Surrogate-model predictions (not first-principles results):

Calculations on V₂Nb₃Sr₁₀N₁₅(101̄) in C2/c, No. 15 with ML-DFT-r2SCAN yield an ionization energy of 2.62 eV. Calculations on BiLiO₂(110) in Pbcm, No. 57 with ML-r2SCAN+U yield an ionization energy of 5.18 eV. Calculations on PuPaMg₂O₈(021) in Cmmm, No. 65 with ML-DFT-r2SCAN yield an ionization energy of 7.00 eV. With ML-DFT-r2SCAN, we obtain for Sr₃AsN₃(011̄5) in R3̄, No. 148 an ionization energy of 2.53 eV. With ML-DFT-r2SCAN, we obtain for tin tungstate(101) in I4₁/a, No. 88 an ionization energy of 6.02 eV. With ML-DFT-r2SCAN, we obtain for lanthanum indate(210) in Pnma, No. 62 an ionization energy of 5.98 eV. Calculations on potassium tetratitanate(100) in C2/m, No. 12 with ML-DFT-r2SCAN yield an ionization energy of 4.79 eV. With ML-DFT-r2SCAN, we obtain for Cs₄TeO₅(120) in I4, No. 79 an ionization energy of 2.69 eV. With ML-DFT-r2SCAN, we obtain for the (10-14) surface of HgVF6 in R-3 an ionization energy of 7.21 eV. With ML-r2SCAN+rVV10, we obtain for VNa₃Se₄(010) in Pna2₁, No. 33 an ionization energy of 4.94 eV. With ML-r2SCAN+rVV10, we obtain for K₄Ge₂Te₅(201) in P1̄, No. 2 an ionization energy of 4.36 eV. Calculations on ZrSb₄O₁₂(001) in I4/mmm, No. 139 with ML-DFT-r2SCAN yield an ionization energy of 7.40 eV. Calculations on AlCdSbS(010) in Pca2₁, No. 29 with ML-DFT-r2SCAN yield an ionization energy of 5.07 eV. With ML-DFT-r2SCAN, we obtain for the (100) surface of Cs3BaBePb2F11 in Pm an ionization energy of 6.12 eV. Calculations on Rb₅SiBiAs₂(100) in P2₁/m, No. 11 with ML-DFT-r2SCAN yield an ionization energy of 1.87 eV. With ML-r2SCAN+rVV10, we obtain for Nb₂RbPSe₁₀(101̄) in Pc, No. 7 an ionization energy of 4.77 eV. Calculations on the (11-1) surface of Bi7InS12 in Pm with ML-r2SCAN+rVV10 yield an ionization energy of 5.56 eV. Calculations on sodium thioantimonate(011) in Pnma, No. 62 with ML-r2SCAN+rVV10 yield an ionization energy of 5.27 eV. Calculations on the (021) surface of Ba2NiPoO6 in C2/m with ML-r2SCAN+U yield an ionization energy of 4.73 eV. Calculations on the (010) surface of Sr3SbI3 in Pmm2 with ML-r2SCAN+rVV10 yield an ionization energy of 4.08 eV. Calculations on SnInF₆(010) in P1̄, No. 2 with ML-DFT-r2SCAN yield an ionization energy of 7.03 eV. With ML-r2SCAN+rVV10, we obtain for the (001) surface of KReO4 in Pnma an ionization energy of 8.10 eV. With ML-r2SCAN+rVV10, we obtain for the (110) surface of SrTaVO6 in Pmc21 an ionization energy of 6.93 eV. Calculations on the (11-20) surface of Zn2TaN3 in P63mc with ML-DFT-r2SCAN yield an ionization energy of 5.25 eV.